Predictions of a model fitted to DFT for materials that may not exist (not first-principles results):

## La3Mg4Zr2Ge2Rh5 (space group P21/m)
ML-r2SCAN results
DOS at the Fermi level: 0.559 per eV per atom

## VWSeS3 (space group Pm)
ML-r2SCAN+rVV10 results
volume per atom: 18.4 Å³/atom